Crystal; Symmetry; Case; Theory; Remark; Result
GaN/In₀.₀₆₂₅Al₀.₆₈₇₅Ga₀.₂₅N heterojunction (substrate: AlN(0001)); -; -; ML-HSE06+SOC; this method failed a lab check; electron barrier from the first layer into the second 0.58 eV
Ca₂F₇In; P2₁/c; -; ML-r2SCAN meta-GGA; -; predicted band gap 6.18 eV
LiBr(110) [Fm-3m] deposited on C(100) [Fd-3m]; -; -; ML-r2SCAN+rVV10 with HSE06 band edges; -; valence offset (film less substrate) -1.00 eV
PdNi2Fe; P4/mmm; -; ML-r2SCAN meta-GGA; -; predicted band gap 0.00 eV
Mg₂NiO₄; I4/mmm; -; ML-r2SCAN meta-GGA; -; formation energy -1.89 eV/atom
F₈FeSn₂Zn; P-1; -; ML-r2SCAN+U and HSE06; -; electronic permittivity 2.90
Hf₂Cu contact on AlN(0001); -; -; ML-r2SCAN meta-GGA; -; interface energy 1.57 J/m²
glassy Se₂₇Si₃₂Te₄₁; -; -; ML-r2SCAN with HSE06's shift; "a learned potential made the glass; this method failed a lab check"; predicted Tauc gap 1.47 eV
GaNbPdZn; F-43m; gallium interstitial migration, path: the easiest; ML-r2SCAN on a learned potential's paths; -; migration barrier 0.38 eV
CCr₆In₄Si₆Th₃(31-1); C2/m; -; ML-r2SCAN meta-GGA; -; adsorption energy of H by r2SCAN -0.65 eV
iron; Fm-3m; Ca in dilute solid solution; ML-r2SCAN meta-GGA; -; heat of solution from its element 3.40 eV
solid solution of magnesium in nickel at a temperature of 450 K; -; -; ML-r2SCAN meta-GGA; -; free energy of segregation to grain boundaries -0.59 eV
Co₂GaGe; Fm-3m; -; ML-r2SCAN meta-GGA; -; shear modulus 60 GPa
monolayer Bi2Te3 on In(001); -; -; ML-r2SCAN+rVV10 with HSE06 band edges; this method failed a lab check; electron barrier -0.75 eV
F₆PdSr₂(010); Cmce; -; ML-r2SCAN meta-GGA; -; surface energy 0.58 J/m2
Ti₅Al₂C₃(0001) [R-3m]/Hf₂N₂S(0001) [P-3m1] contact; -; -; ML-r2SCAN+rVV10 with HSE06 band edges; this method failed a lab check; electron barrier -0.22 eV